Estimated by a model fitted to DFT

Pt2Si(101) on K2PdCl4(001)
functional: ML-estimated r²SCAN+rVV10
remark: this method failed a lab check: work of separation
W_sep: 0.41 J/m²